Machine-learning estimates, not calculations

Crystal & Case & Method & Remark & +1/0 level relative to the VBM [eV] \\
\hline
monoclinic HfO2 & W on Hf's site next to interstitial Be & ML-estimated HSE06 & shallow levels aren't counted & 4.27 \\